Machine-learning estimates, not calculations

surrogate r²SCAN+rVV10 predicts that TaC (001) with a Cd (0001) overlayer (remark: this method has passed no lab check, and failed one on pairs that react) has an ideal work of separation of 1.13 J m⁻².
surrogate r²SCAN+rVV10 gives cubic AgBr (110) covered by trigonal BeF₂ (10-11) an ideal work of separation of 0.37 J m⁻².